Within ML-DFT-r2SCAN, Ta2IrAu3 (P4mm) is found to have a CIE L* of 76.6.
La6Zn2Ga (Immm) was studied in ML-DFT-r2SCAN, where its CIE L* equals 84.9.
Within ML-r2SCAN+rVV10, trigonal PdSn2Sb6 (P-31m, trigonal) is found to have a CIE L* of 88.8.
Within ML-DFT-r2SCAN, BaSr2Si14Pt4Rh24 (P-3m1) is found to have a CIE L* of 77.4.